Surrogate-model predictions

Task: estimate the surrogate r²SCAN+rVV10 result for monoclinic CuAl(10-1) grown on cubic BaO(100) (remark: this method failed a lab check: work of separation).
Answer: work of interfacial separation 1.77 J/m^2

Task: estimate the surrogate r²SCAN+rVV10 result for rhombohedral Mo3Te4(10-11) grown on cubic HoTl(110).
Answer: work of interfacial separation 1.56 J/m^2